Estimated by a model fitted to DFT

| crystal | functional | remark | work of separation [J/m²] |
|---|---|---|---|
| hexagonal niobium disilicide (10-10)/tetragonal tantalum dioxide (100) interface | ML-estimated r2SCAN+rVV10 | - | 1.65 |
| cubic silver hexafluoroantimonate (100)/trigonal lithium hexafluorozirconate (10-10) interface | ML-estimated r2SCAN+rVV10 | - | 0.45 |
| hexagonal zirconium diboride (0001)/tetragonal dihafnium silicide (211) interface | ML-estimated r2SCAN+rVV10 | - | 5.02 |
| R-3m PdCoO2(01-15) on R-3 NaBiO3(0001) | ML-estimated r2SCAN+rVV10 | this method failed a lab check: work of separation | 1.48 |
| tantalum nitride (10-11) (P-62m)/CsCl-type NdCd (110) interface | ML-estimated r2SCAN+rVV10 | - | 2.65 |
| Fm-3m NdSe(100) on P42/mnm Ti2N(110) | ML-estimated r2SCAN+rVV10 | - | 2.09 |
| cubic PtSn2 (111)/stannite silver zinc tin sulfide (001) interface | ML-estimated r2SCAN+rVV10 | this method failed a lab check: work of separation | 0.86 |
| Fm-3m Rh(111) on Fm-3m Ni(111) | ML-estimated r2SCAN+rVV10 | - | 4.51 |
| tetragonal Hf3Te2 (001)/cubic zinc sulfide (110) interface | ML-estimated r2SCAN+rVV10 | this method failed a lab check: work of separation | 0.34 |
| La(111) on NiSi2(110) (fluorite structure) | ML-estimated r2SCAN+rVV10 | this method has passed no lab check, and failed one on pairs that react | 2.78 |
| Pbam Ru5Si3(110) on F-43m GaAs(110) | ML-estimated r2SCAN+rVV10 | this method failed a lab check: work of separation | 2.52 |
| L21 Co2FeAl (110)/cubic MgAg (100) interface | ML-estimated r2SCAN+rVV10 | - | 2.56 |
| A15 Nb3Au (100)/tetragonal PdHg (101) interface | ML-estimated r2SCAN+rVV10 | - | 2.85 |
| tetragonal pentatantalum trisilicide (101)/rhombohedral indium fluoride (01-12) interface | ML-estimated r2SCAN+rVV10 | this method failed a lab check: work of separation | 2 |
| trigonal titanium disulfide (0001)/orthorhombic lead chloride (001) interface | ML-estimated r2SCAN+rVV10 | - | 0.29 |
| cubic sodium sulfide (110)/cubic barium selenide (100) interface | ML-estimated r2SCAN+rVV10 | - | 0.37 |
| tetragonal NbPd3 (001)/NaCl-type ThGe (100) interface | ML-estimated r2SCAN+rVV10 | - | 3.02 |
| P63/mmc V2AlC(0001) on Fm-3m Pt(110) | ML-estimated r2SCAN+rVV10 | - | 5.8 |
| L12 VRh3 (110)/monoclinic copper germanium selenide (010) interface | ML-estimated r2SCAN+rVV10 | this method failed a lab check: work of separation | 3.28 |
| cubic potassium bromide (110)/cubic SiC2N4 (100) interface | ML-estimated r2SCAN+rVV10 | - | 0.67 |
| P21/m V2O5(001) on Fm-3m ZrO2(111) | ML-estimated r2SCAN+rVV10 | - | 0.51 |
| half-Heusler LiAlSi (110)/cubic gallium antimonide (110) interface | ML-estimated r2SCAN+rVV10 | - | 1.6 |
| Pm-3m SrMg(100) on Pnma SrRuO3(010) | ML-estimated r2SCAN+rVV10 | - | 3.57 |
| titanium disilicide (010) (Fddd)/tetragonal iron palladium (101) interface | ML-estimated r2SCAN+rVV10 | - | 3.28 |
| In(101) on ZrO2(110) (polar orthorhombic hafnia structure) | ML-estimated r2SCAN+rVV10 | this method failed a lab check: a work of adhesion's change between two substrates | 0.82 |
| B27-TiB (101)/hexagonal titanium (10-10) interface | ML-estimated r2SCAN+rVV10 | - | 5.34 |
| Ca-ended orthorhombic perovskite-structured calcium zirconate (010)/CuPd (110) interface | ML-estimated r2SCAN+rVV10 | this method failed a lab check: a work of adhesion's change between two substrates | 1.18 |
| cubic TiW (110) [bcc (110)]/cubic gallium arsenide (110) interface | ML-estimated r2SCAN+rVV10 | this method failed a lab check: work of separation | 2.67 |
| F-43m YNiBi(100) on P21/c HfO2(11-1) | ML-estimated r2SCAN+rVV10 | - | 1.34 |
| orthorhombic LaRh (010)/bcc vanadium (110) interface | ML-estimated r2SCAN+rVV10 | - | 2.86 |
| tetragonal CoPt (001)/bcc vanadium (100) interface | ML-estimated r2SCAN+rVV10 | - | 4.8 |
| hexagonal tantalum disulfide (0001)/tetragonal CuAu (110) interface | ML-estimated r2SCAN+rVV10 | - | 1.22 |